Surrogate-model predictions (not first-principles results)

With ML-r2SCAN, we obtain for Sr4LaNi2Sn2Au5 (space group I4/mmm) a shear modulus of 23 GPa.
With ML-r2SCAN, we obtain for Ca1 Cd1 Rh2(331) (space group Fm-3m) a work function of 3.3 eV.
With ML-r²SCAN+rVV10 with HSE06 band edges, we obtain for trigonal Ho<sub>2</sub>O<sub>2</sub>Se(0001)/rhombohedral RbDyO<sub>2</sub>(10-14), fit 2 (remark: 4f levels left out) a valence offset (film less substrate) of 2.0 eV.
With ML-r²SCAN+U, we obtain for Ca4 Cd4 O16 V5 (space group Cm) a bulk modulus of 143 GPa.
Calculations on δ-Ni<sub>5</sub>Ga<sub>3</sub> with ML-r2SCAN yield a plasma frequency of 4.1 eV.
Calculations on C1 Ga2 (space group P-1) with ML-r2SCAN yield a resistivity at 300 K of 20 μΩ cm.
With ML-r2SCAN, we obtain for CsNaUSiO6 (space group P42/m) a bulk modulus of 56 GPa.
Calculations on Co on Ge's site in Ru2Ge3 (space group Pbcn) (in the growth that favours it most) with ML-r²SCAN with HSE06 band edges (remark: further charges may be stable) yield a formation energy with Fermi level in mid gap of 1.4 eV.
With ML-r2SCAN, we obtain for C3 Co2 Mo1 Ti4(101) (space group I4/mmm) a work function of 3.7 eV.
Calculations on amorphous B<sub>2</sub>O<sub>3</sub> with ML-r²SCAN with HSE06's shift (remark: a learned potential made the glass; this method failed a lab check) yield an estimated Tauc gap of 8.1 eV.
With ML-r2SCAN, we obtain for Ca1 N3 Ti1 Zr1 (space group P3m1) a resistivity at 300 K of 51 μΩ cm.
With ML-r2SCAN, we obtain for amorphous Al<sub>2</sub>O<sub>3</sub> with a largely disordered PbRu metal gate (remark: a learned potential made the glass; this method failed a lab check) an effective work function of 4.1 eV.
With ML-r2SCAN, we obtain for C2 Hf1 N1 Nb1 Ti1 (space group P6<sub>3</sub>mc) a shear modulus of 200 GPa.
Calculations on the point defect Si<sub>As</sub> in As2 Ca1 Ga2 (space group R-3m) (in the growth regime where the defect forms most readily) with ML-r²SCAN with HSE06 band edges (remark: further charges may be stable) yield a formation energy with Fermi level in mid gap of -0.2 eV.
With ML-r2SCAN, we obtain for Al1 La3 Mg2 Pd12 (space group I4/mmm) a shear modulus of 39 GPa.
With ML-r²SCAN+rVV10 with HSE06 band edges, we obtain for P-62m NaO(10-10) on Fm-3m PbF2(110) a valence offset (film less substrate) of 1.6 eV.
Calculations on Ag5 Ga6 Y3 (space group Immm) with ML-r2SCAN yield a plasma frequency of 3.7 eV.
Calculations on amorphous (HfO<sub>2</sub>)<sub>0.561</sub>(Y<sub>2</sub>O<sub>3</sub>)<sub>0.259</sub>(Al<sub>2</sub>O<sub>3</sub>)<sub>0.18</sub> with ML-r2SCAN (remark: a learned potential made the glass) yield a static dielectric constant of 17.
Calculations on cesium interstitial migration in As3 Ca1 Cs1 O9 (space group P-6c2) (ion charge: 1, path: the easiest) with ML-r²SCAN on a learned potential's paths yield a migration barrier of 0.8 eV.
With ML-r²SCAN+rVV10 with HSE06 band edges, we obtain for monolayer ZrSe2 on TiC(100) (remark: this method failed a lab check) an electron barrier of 0.3 eV.
With ML-r2SCAN, we obtain for amorphous Sn<sub>15</sub>Ge<sub>16</sub>Se<sub>69</sub> (at.%) (remark: a learned potential made the glass) a static dielectric constant of 11.
With ML-r2SCAN, we obtain for As2 Ga1 Ir2 (space group P4/nmm) an estimated band gap of 0.0 eV.
Calculations on S2 Ta3 Y1(001) (space group P4/nmm) with ML-vdW-DF3-opt2 yield a work function of 3.1 eV.
With ML-r²SCAN+rVV10 with HSE06 band edges, we obtain for tetragonal Ba<sub>2</sub>CaWO<sub>6</sub>(110)/rhombohedral Al<sub>2</sub>O<sub>3</sub>(11-23) a valence offset (film less substrate) of 0.4 eV.
With ML-r²SCAN+rVV10, we obtain for Pa1 Rb2 S3 (space group C2/m) a mean electron mass of 8 electron masses.
Calculations on cubic KZnF<sub>3</sub>(110)/hexagonal MoTe<sub>2</sub>(0001), fit 2 with ML-r²SCAN+rVV10 with HSE06 band edges yield a valence offset (film less substrate) of -4.1 eV.
Calculations on Al0.5625Ga0.4375Sb/InP0.5Sb0.5 on In0.875Al0.125P(001) with ML-HSE06 + SOC (remark: this method failed a lab check) yield an electron barrier from the first layer into the second of -0.5 eV.
Calculations on amorphous B2Mg2O5 on Si with ML-r²SCAN with hybrid band edges (remark: a learned potential made the glass; this method failed a lab check) yield an electron barrier of 2.4 eV.
Calculations on the FeGe/diamond(001) interface with ML-r2SCAN yield an interface energy of 4.0 J/m².
With an ML model of a dielectric-dependent hybrid + SOC, we obtain for the CaSnO<sub>3</sub>/SrHfO<sub>3</sub> heterojunction grown on Ba<sub>0.5</sub>Sr<sub>0.5</sub>TiO<sub>3</sub>(001) (remark: this method failed a lab check) an electron barrier from the first layer into the second of 1.8 eV.
Calculations on Ca6 Cu3 Ge5 (space group Cm) with ML-r2SCAN yield a plasma frequency of 2.4 eV.
With ML-r2SCAN, we obtain for Cs1 Hg1 Nd1 Te3 (space group C2) a mean lattice thermal conductivity with one isotope of each element at 300 K by the Boltzmann equation in r2SCAN of 0.5 W/(m K).